At the ML-r²SCAN+rVV10 level, Sn3Sb3AsSe3N2 [P21/c] shows an electron effective mass of 0.275 m_e.
At the ML-r²SCAN level, a dilute Mg solute in Ga [I4/mmm] shows a heat of solution from its element of -0.04 eV.
According to ML-r²SCAN, Ti3Ni2Al [Pmc21, No. 26] has a resistivity at 300 K of 127 μΩ cm.
According to ML-r²SCAN+U, MgFeGaO4 [Imma, No. 74] (at 300 kelvin) has an isotopically pure lattice thermal conductivity of 24.3 W/(m K).
At the ML-r²SCAN level, a neutral Y vacancy in YPd8Ga4 [I4/mmm] (Y-rich) shows a formation energy of 3.91 eV.
At the ML-GW (G₀W₀@r²SCAN) level, SrSnOTe [Pnma] shows a predicted band gap of 1.94 eV.
At the ML-r²SCAN level, Rh in the Al matrix (T = 500 K) shows a free energy of segregation to grain boundaries of -0.51 eV.
According to ML-r²SCAN, K2PaTaO6 [Fm-3m] has a bulk modulus of 167 GPa.
According to ML-DD-RSH-CAM, lead on the bismuth site (Pb_Bi) in bismuth(III) iodide [R-3, No. 148] (remark: further charges may be stable) has a transition level above valence band (0/-1) of 0.73 eV.
According to ML-r²SCAN, AlGaN2(10-10) contacted by BaGe has an interface energy of 1.25 J/m².
At the ML-r²SCAN level, VSn2 on SiGe(001) shows an interface energy of 0.86 J/m².
At the ML-HSE level, interstitial S in Lu2S3 [R-3m] (remark: further charges may be stable) shows a transition level above valence band (+1/0) of 0.41 eV.
At the ML-r²SCAN level, Na2Zr4Te2O15 [P4/mmm] shows an electron effective mass of 0.62 m_e.
At the ML-r²SCAN level, magnesium thioindate [Cm, No. 8] shows a formation energy of -1.01 eV/atom.
According to ML-r²SCAN, the (100) surface plane of Cs2GeTe3 [P21/c, No. 14] has an ionization potential of 3.90 eV.
According to ML-r²SCAN with HSE06's shift, amorphous Ba64Nb18Ir10Si8 oxide (remark: a learned potential made the glass; this method failed a lab check) has a predicted Tauc gap of 4.06 eV.
At the ML-r²SCAN+rVV10 level, the (31-1) surface plane of Rb2GeSe3 [C2/m, No. 12] (from the bulk band edges) shows an ionization potential of 4.81 eV.
At the ML-r²SCAN+rVV10 with HSE06 band edges level, the TaBO4(110) [I41/amd]/AlGaAs2(100) [P-4m2] [zincblende (110)] interface shows a valence offset (film less substrate) of -3.84 eV.
According to ML-r²SCAN, amorphous K0.75La0.25O0.63N0.08 (remark: a learned potential made the glass) has a static dielectric constant of 13.7.
According to ML-r²SCAN+rVV10, the (102) surface plane of NaSbSeS [P-1, No. 2] has an ionization potential of 4.97 eV.
At the ML-r²SCAN+rVV10 with HSE06 band edges level, ML MoS2 on a Ru(10-11) electrode (remark: this method failed a lab check) shows an electron barrier of 0.84 eV.
According to ML-PBEsol + SOC, MoPd2 [P4/n, No. 85] has a resistivity at 300 K of 19.2 μΩ cm.
At the ML-r²SCAN level, the (0001) surface of ThZn2Al [P63/mmc] shows a surface energy of 1.43 J/m2.
According to ML-r²SCAN with HSE06 band edges, BP(001) contacted by YAu (remark: this method failed a lab check) has an electron barrier of 0.80 eV.
According to ML-r²SCAN, a neutral barium vacancy (V_Ba) in K6Ba3Sr6Pd2 [P63/mmc, No. 194] (barium-rich environment) has a formation energy of 0.87 eV.
According to ML-HSE, tin on the bismuth site (Sn_Bi) in bismuth antimonate [C2/c, No. 15] (remark: further charges may be stable) has a transition level above valence band (+1/0) of 1.69 eV.
At the ML-r²SCAN level, CaY4MgSe4S4 [Pnma] (at 300 K) shows an isotopically pure lattice thermal conductivity of 2.24 W/(m K).
According to ML-r²SCAN+rVV10, Rb2PtF6 [Fm-3m] (remark: without LO-TO splitting) has a highest zone-center phonon of 599 cm-1.
According to ML-r²SCAN, the (311) surface plane of MgPtAgZn [F-43m, No. 216] has a surface energy of 1.21 J/m2.
According to ML-r²SCAN, Y3Zn2P9O25 [P63, No. 173] has a predicted band gap of 4.62 eV.
According to ML-r²SCAN+U+rVV10, with HSE06's ε∞, MgNb2CuO7 [P3m1] has a static dielectric constant of 31.6.
According to ML-r²SCAN+rVV10, Pb6BiO7Cl [C2/m, No. 12] has a hole mass of 2.16 m_e.